Machine-learning estimates (not first-principles results).

When titanium mononitride (space group P-62m) is calculated with ML-r²SCAN (remark: without LO-TO splitting), the maximum zone-center phonon frequency (no LO-TO splitting) is 667 cm⁻¹.
When LiInSi2O6 clinopyroxene is calculated with ML-HSE (remark: without LO-TO splitting), the maximum zone-center phonon frequency (no LO-TO splitting) is 1080 cm⁻¹.
When Cd2TeO5 (space group Cmcm) is calculated with ML-PBE0 (remark: without LO-TO splitting), the maximum zone-center phonon frequency (no LO-TO splitting) is 791 cm⁻¹.
We ran ML-r²SCAN+rVV10 on YAlTe2 (space group Pm) (remark: without LO-TO splitting) and found that its maximum zone-center phonon frequency (no LO-TO splitting) is 296 cm⁻¹.
We ran ML-r²SCAN on MgAg (space group Pm-3m) (remark: without LO-TO splitting) and found that its maximum zone-center phonon frequency (no LO-TO splitting) is 217 cm⁻¹.
We ran ML-r²SCAN+rVV10 on LiTmTi2O6 (space group Pmn21) (remark: without LO-TO splitting) and found that its maximum zone-center phonon frequency (no LO-TO splitting) is 813 cm⁻¹.
We ran ML-r²SCAN on Ca2FeSe3I (space group P4/nmm) (remark: without LO-TO splitting) and found that its maximum zone-center phonon frequency (no LO-TO splitting) is 302 cm⁻¹.
We ran ML-r²SCAN on Sr2Ga7Fe2SiGe (space group P63/mmc) (remark: without LO-TO splitting) and found that its maximum zone-center phonon frequency (no LO-TO splitting) is 349 cm⁻¹.
We ran ML-r²SCAN+rVV10 on AgCu2PTe4 (space group I-42m) (remark: without LO-TO splitting) and found that its maximum zone-center phonon frequency (no LO-TO splitting) is 304 cm⁻¹.
When calcium difluoride (space group P42/mnm) is calculated with ML-r²SCAN (remark: without LO-TO splitting), the maximum zone-center phonon frequency (no LO-TO splitting) is 443 cm⁻¹.
When C3H3NOS2 (space group P21/c) is calculated with ML-r²SCAN0 (remark: without LO-TO splitting), the maximum zone-center phonon frequency (no LO-TO splitting) is 3382 cm⁻¹.
We ran ML-r²SCAN on CaGe2 (space group R-3m) (remark: without LO-TO splitting) and found that its maximum zone-center phonon frequency (no LO-TO splitting) is 252 cm⁻¹.
When La3AlO6 (space group R-3) is calculated with ML-r²SCAN (remark: without LO-TO splitting), the maximum zone-center phonon frequency (no LO-TO splitting) is 629 cm⁻¹.
When AlSbO4 (space group Cmm2) is calculated with ML-r²SCAN (remark: without LO-TO splitting), the maximum zone-center phonon frequency (no LO-TO splitting) is 821 cm⁻¹.
When scandium oxide chloride (space group P21/c) is calculated with ML-r²SCAN (remark: without LO-TO splitting), the maximum zone-center phonon frequency (no LO-TO splitting) is 618 cm⁻¹.
When LaB2O4F (space group P-1) is calculated with ML-r²SCAN (remark: without LO-TO splitting), the maximum zone-center phonon frequency (no LO-TO splitting) is 1425 cm⁻¹.
When LiFeSiO4 (space group Pc) is calculated with ML-r²SCANh (remark: without LO-TO splitting), the maximum zone-center phonon frequency (no LO-TO splitting) is 1019 cm⁻¹.
We ran ML-r²SCAN on tetracalcium phosphate (Ca4O(PO4)2) (remark: without LO-TO splitting) and found that its maximum zone-center phonon frequency (no LO-TO splitting) is 1125 cm⁻¹.
When Ba3Ca4Si4B4O21 (space group Pmn21) is calculated with ML-r²SCAN (remark: without LO-TO splitting), the maximum zone-center phonon frequency (no LO-TO splitting) is 1234 cm⁻¹.
We ran ML-r²SCAN+rVV10 on Cd8Ga3Te7Se5 (space group P21) (remark: without LO-TO splitting) and found that its maximum zone-center phonon frequency (no LO-TO splitting) is 231 cm⁻¹.
When Y7BiV8O32 (space group I-4) is calculated with ML-r²SCAN (remark: without LO-TO splitting), the maximum zone-center phonon frequency (no LO-TO splitting) is 889 cm⁻¹.
When DyTl3HI2Cl3 (space group C2/c) is calculated with ML-r²SCAN+rVV10 (remark: without LO-TO splitting), the maximum zone-center phonon frequency (no LO-TO splitting) is 1051 cm⁻¹.
We ran ML-r²SCAN0 on LiMnVO4 (space group Cmcm) (remark: without LO-TO splitting) and found that its maximum zone-center phonon frequency (no LO-TO splitting) is 911 cm⁻¹.
When TlHfTaO6 (space group P212121) is calculated with ML-HSE (remark: without LO-TO splitting), the maximum zone-center phonon frequency (no LO-TO splitting) is 841 cm⁻¹.